Estimates for ideal, clean interfaces

compound & method & work of separation (WoS) [J/m2] \\
\hline
Ca3BiN(110) [Pm-3m] covered by NaHoS2(0001) [R-3m] & ML-predicted r²SCAN+rVV10 & 1.3 \\
Ni3P(110) [I-4] covered by TiN(100) [Fm-3m] & ML-predicted r²SCAN+rVV10 & 2.5 \\